Approximate values: calculated results with some random noise added.

If you need the impurity segregation energy (interface minus bulk Si0.5Ge0.5) for Pb in place of Ge or Si at the interface of Si0.5Ge0.5 on Ge(001) (1.55×10¹⁴ per cm²) (remark: the alloy is an ordered stand-in), approximate r²SCAN gives 0.00 eV.
Result for substitutional Ga on Ge or Si sites at the Si0.5Ge0.5/Ge(001) interface (1.55×10¹⁴ cm⁻²) (remark: the alloy is an ordered stand-in), approximate r²SCAN level, impurity segregation energy (interface minus bulk Si0.5Ge0.5): about -0.3 eV.
As for substitutional P on the As site at the Al0.25Ga0.75As/GaAs(001) interface (1.56×10¹⁴ cm⁻²), the impurity segregation energy (interface minus bulk GaAs) with approximate r²SCAN comes out at 0.00 eV.
The impurity segregation energy (interface minus bulk GaAs) obtained with approximate r²SCAN for F as an interstitial at the interface of Al0.5Ga0.5As on GaAs(001) (1.56×10¹⁴ per cm²) is -0.8 eV.
The predicted impurity segregation energy (interface minus bulk In0.5Ga0.5As) for N in place of As at the interface of In0.5Al0.5As on In0.5Ga0.5As(001) (1.44×10¹⁴ per cm²), using approximate r²SCAN, is about -0.59 eV.
For reference, the approximate r²SCAN segregation energy relative to bulk silicon for B_Ge or B_Si at the Si0.75Ge0.25/Si(110) interface (1.19×10¹⁴ cm⁻²) (remark: the alloy is an ordered stand-in) is about -0.11 eV.
When Zn in place of Ga or In at the interface of In0.25Ga0.75As on GaAs(001) (1.56×10¹⁴ per cm²) is treated with approximate r²SCAN, the impurity segregation energy (interface minus bulk GaAs) is -0.2 eV.
Using approximate r²SCAN, we find that the segregation energy relative to bulk silicon for Sn substituting for Ge or Si at the Si/Si0.75Ge0.25(001) interface (0.41×10¹⁴ cm⁻²) (remark: the alloy is an ordered stand-in) is about 0.06 eV.
For Al- or Ga-site Mg at the AlAs-on-GaAs(001) interface (0.78×10¹⁴ cm⁻²), the approximate r²SCAN impurity segregation energy (interface minus bulk AlAs) is -0.1 eV.
If approximate HSE06 is used for interstitial Cu at the In0.5Ga0.5P/GaAs(001) interface (1.56×10¹⁴ cm⁻²), the resulting impurity segregation energy (interface minus bulk In0.5Ga0.5P) is 0.06 eV.
Q: What is the approximate r²SCAN impurity segregation energy (interface minus bulk In0.5Al0.5As) for iron incorporated on aluminum, gallium or indium sites at the interface between In0.5Al0.5As and the In0.5Ga0.5As(001) substrate (1.44×10¹⁴ cm⁻²)? A: -0.08 eV.
We report the approximate r²SCAN impurity segregation energy (interface minus bulk In0.5Ga0.5As) for H as an interstitial at the interface of In0.5Al0.5As on In0.5Ga0.5As(001) (1.44×10¹⁴ per cm²) as 0.00 eV.
The short answer is that the approximate r²SCAN impurity segregation energy (interface minus bulk Al0.5Ga0.5As) for Al- or Ga-site Mn at the Al0.5Ga0.5As-on-GaAs(001) interface (1.56×10¹⁴ cm⁻²) is -0.1 eV.
In approximate r²SCAN, the impurity segregation energy (interface minus bulk Si0.5Ge0.5) associated with P_Ge or P_Si at the Si0.5Ge0.5/Si(001) interface (1.69×10¹⁴ cm⁻²) (remark: the alloy is an ordered stand-in) is -0.1 eV.
Here the impurity segregation energy (interface minus bulk Si0.75Ge0.25) for interstitial chlorine at the interface of silicon grown on (001)-oriented Si0.75Ge0.25 (1.66×10¹⁴ cm⁻²) (remark: the alloy is an ordered stand-in) is given by approximate HSE06 as about -0.01 eV.
When substitutional Bi on the As site at the Al0.25Ga0.75As/GaAs(001) interface (0.78×10¹⁴ cm⁻²) is treated with approximate r²SCAN, the impurity segregation energy (interface minus bulk GaAs) is 0.0 eV.
